Machine-learning estimates, not calculations

crystal; symmetry; system; theory; remark; result
zinc-blende GaAs; F-43m; Al on Ga's site next to Cu on Ga's site; ML-HSE; shallow levels aren't counted; (−/2−) CTL above the VBM 0.51 eV
w-AlN; -; barium–nitrogen complex (Ba_Al–Nᵢ); ML-HSE; -; binding energy ((Ba_Al–Nᵢ)[−] formed from Ba_Al[−] + Nᵢ[0], energy cost of separating the pair) 0.67 eV
Y2O3; Ia-3; Na migration by the interstitial mechanism, bixbyite, charge +1; ML-predicted HSE; -; migration barrier 1.3 eV
zinc blende SiC; -; beryllium–phosphorus complex (Be_Si–P_C); estimated HSE; -; binding energy ((Be_Si–P_C)[+] formed from Be_Si[0] + P_C[+], energy cost of separating the pair) 1.1 eV